Machine-learning estimates for real and hypothetical materials.

ML-HSE06 run on Hf3WO2(AsO4)4 in No. 12 finished: estimated Eg (with SOC) = 4.65 eV
ML-r2SCAN+rVV10 run on NbPdTeBa in No. 53 finished: estimated Eg (with SOC) = 0.00 eV
ML-r2SCANh run on Cu2MgSnS4 in No. 157 finished: estimated Eg (with SOC) = 0.82 eV
ML-r²SCAN run on Ni2MgSnSe4 in No. 121 finished: estimated Eg (with SOC) = 0.00 eV